# ML estimates for possibly hypothetical materials (not calculations)

Task: estimate the ML-DFT-r2SCAN result for the TaB2/In2AsP (001) metal-semiconductor junction.
Answer: interface energy E_int 1.15 J/m²

Q: What does ML-r²SCAN+rVV10 give for the Ga (010)/LaAlO3 (10−14) (rhombohedral perovskite structure) interface (remark: this method failed a lab check)?
A: The W_sep is 1.03 J/m².

Task: estimate the ML-r²SCAN+rVV10 result for a-Al19.8Ti15.4Zr1.5O63.4 (remark: a learned potential made the glass).
Answer: formation energy -3.27 eV/atom

Q: What does ML-DFT-r2SCAN give for MgIr3Si2 [Pbam]?
A: The predicted Eg is 0.00 eV.

Task: estimate the ML-DFT-r2SCAN result for Mn5Si2(021) [Ibam].
Answer: vacuum work function 4.24 eV

Q: What does ML-r²SCAN+rVV10 with HSE06 band edges give for P63/mmc NiSb(0001) on Pn-3m Ag2O(110) (remark: this method failed a lab check)?
A: The Schottky barrier Φn is 0.15 eV.

Q: What does ML-DFT-r2SCAN give for a Rh3Zn/amorphous ZrO2 gate stack (remark: a learned potential made the glass; this method failed a lab check)?
A: The effective work function of the metal on the dielectric is 4.54 eV.

Task: estimate the ML-BEEF-vdW, on RPBE's structures result for the (100) surface of Tm2Ir3Ga9 [Cmcm].
Answer: BEEF-vdW hydrogen adsorption energy E_ads -0.37 eV

Q: What does ML-DFT-HSE06 give for YBF6 [Fm-3m]?
A: The electronic dielectric constant is 1.86.

Q: What does ML-DFT-r2SCAN give for Sc4GaPSe2 [P2/m]?
A: The plasma frequency is 2.59 eV.

Q: What does ML-DFT-r2SCAN give for ZrTaP(001) [Pnma]?
A: The vacuum work function is 4.04 eV.

Q: What does an ML model of a dielectric-dependent hybrid + spin-orbit coupling give for the NaNb0.75Sb0.25O3/KNbO3 interface, coherently strained to (001)-oriented SrHfO3 (remark: this method failed a lab check)?
A: The conduction band lineup (second layer measured from the first layer) is -0.26 eV.

Q: What does ML-DFT-r2SCAN give for a largely disordered AlLu/amorphous ZrO2 gate stack (remark: a learned potential made the glass; this method failed a lab check)?
A: The effective work function of the metal on the dielectric is 3.54 eV.

Q: What does ML-DFT-r2SCAN give for Y35ScMo6O72 [P1]?
A: The average linear thermal expansivity at T = 300 K is 8.0 ppm/°C.

Q: What does ML-DFT-r2SCAN give for ScAu3(131) [Cmcm]?
A: The surface energy γ is 1.15 J/m².

Q: What does ML-DFT-r2SCAN give for RbBa2Sr2Ca2H5S4 [C2/m]?
A: The ε∞ (r2SCAN) is 3.94.

Task: estimate the ML-r²SCAN+rVV10 result for a-Sn15.2Ge10.7Mg7.4Ba3.7O63 (remark: a learned potential made the glass).
Answer: mass density (ρ) 5.32 g cm⁻³

Q: What does ML-r²SCAN+U and HSE06 give for Y10MgMn6NiO29 [C2]?
A: The static relative permittivity is 17.6.

Q: What does ML-r²SCAN with HSE06 band edges give for CaPb3 on AlN(0001) (remark: this method failed a lab check)?
A: The Schottky barrier Φn is 2.27 eV.

Q: What does ML-DFT-r2SCAN give for AgGaCr2O8·2H2O(012) [P-1]?
A: The VBM depth below vacuum is 6.60 eV.

Q: What does ML-DFT-r2SCAN give for TiNi3Pt4(116) [I4/mmm]?
A: The vacuum work function is 4.87 eV.

Q: What does ML-DFT-r2SCAN give for Al31WO48 [R3]?
A: The mh* is 29.7 m_e.

Task: estimate the ML-HSE06 + spin-orbit coupling result for the HgMgTe (Hg content 37.5%)/InSb interface, coherently strained to (001)-oriented In0.875Ga0.125As (remark: this method failed a lab check).
Answer: valence band lineup (first layer measured from the second layer) -1.01 eV

Task: estimate the ML-r²SCAN+rVV10 result for MgI2 (0001) deposited on Bi2Al4O9 (001) (remark: this method failed a lab check).
Answer: W_sep 0.15 J/m²